Values estimated by a neural network (not calculations)

ML-r²SCAN+rVV10 run on tetragonal Sn(110) deposited on tetragonal CoSn2(101) (remark: this method failed a lab check) finished: work of separation = 1.32 J/m²
ML-hybrid DFT (HSE06) run on CuHf4S8 (#216) finished: predicted VBM–CBM gap = 0.00 eV
ML-r²SCAN+rVV10 with HSE06 band edges run on Tl(0001) coating on corundum-type In2O3(11−20) finished: n-type SBH = -0.57 eV
ML-DFT (r2SCAN) run on melt-quenched amorphous silicon aluminum yttrium oxide (Si0.65Al0.33Y0.02O1.825) (remark: a learned potential made the glass) finished: static dielectric constant = 4.99
ML-HSE06 on a learned potential's paths run on RaNiO2 (#63), interstitial O (O_i) diffusion, ion charge: -2, path: the easiest finished: migration barrier = 1.39 eV
ML-r²SCAN+rVV10 run on Cs2PoBr3I (#38) finished: effective mass of electrons = 0.61 m₀
ML-hybrid DFT (HSE06) run on RaH2 (#62) finished: predicted VBM–CBM gap = 3.68 eV
ML-r²SCAN+rVV10 run on La2EuBr8 (#12) finished: hole effective mass = 44 m₀
ML-hybrid DFT (HSE06) run on CaYCrTcO6 (#4) finished: predicted VBM–CBM gap = 2.77 eV
ML-DFT (r2SCAN) run on Ta2B on CdSe(0001) finished: areal energy density of the interface = 1.00 J/m²
ML-HSE06 + spin-orbit coupling run on In0.6875Ga0.3125As0.5625P0.4375/Zn0.125Mg0.875S0.125Se0.875 on InP(001) (remark: this method failed a lab check) finished: valence band lineup (In0.6875Ga0.3125As0.5625P0.4375 measured from Zn0.125Mg0.875S0.125Se0.875) = 1.55 eV
ML-DFT (r2SCAN) run on UPtIn(11-20) surface (#189) finished: surface formation energy = 1.32 J/m²